Estimated by a model fitted to DFT

tetragonal Ag2BaGeS4(001)/tetragonal RuIn3(001) stack / ML-predicted r2SCAN+rVV10 / work per unit area to separate the interface into two free surfaces: 1.02 J/m^2
cubic MgSe2(100)/hexagonal praseodymium bromide (11-20) stack / ML-predicted r2SCAN+rVV10 / work per unit area to separate the interface into two free surfaces: 0.22 J/m^2
Pm-3m YAg(110) on P21/m NbSe3(10-1) / ML-predicted r2SCAN+rVV10 / work per unit area to separate the interface into two free surfaces: 2.19 J/m^2
cubic lanthanum nitride (100)/rhombohedral Sr3P2O8(01-12) stack / ML-predicted r2SCAN+rVV10 / work per unit area to separate the interface into two free surfaces: 0.8 J/m^2
tetragonal copper aluminum disulfide (110)/monoclinic zirconium trisulfide (001) stack / ML-predicted r2SCAN+rVV10 / work per unit area to separate the interface into two free surfaces: 0.34 J/m^2
orthorhombic strontium stannate (010)/orthorhombic antimony selenide (100) stack / ML-predicted r2SCAN+rVV10 / work per unit area to separate the interface into two free surfaces: 0.44 J/m^2
triclinic HZO(001) [baddeleyite (001)]/rhombohedral sodium azide (01-12) stack / ML-predicted r2SCAN+rVV10 / work per unit area to separate the interface into two free surfaces: 0.77 J/m^2
CuAu(101) on MoC(10−11) (tungsten carbide structure) / ML-predicted r2SCAN+rVV10 (remark: this method has passed no lab check, and failed one on pairs that react) / reversible work per unit area to separate the interface into two free surfaces: 2.84 J/m^2